Machine-learning estimates, not calculations

| Compound | Method | Work of separation [J m⁻²] |
|---|---|---|
| I4/m Ba2CaWO6(001) on R-3m CuRhO2(01-12) | ML-estimated r2SCAN+rVV10 | 1.88 |